1. AuGeS (Pca21): ML-r2SCAN+rVV10 imaginary part of the interband dielectric function at 2 eV 18.0
2. Zr$_{2}$Ti$_{2}$Co$_{3}$Ir$_{2}$ (I-42m, tetragonal): ML-r2SCAN meta-GGA imaginary part of the interband dielectric function at 2 eV 26.1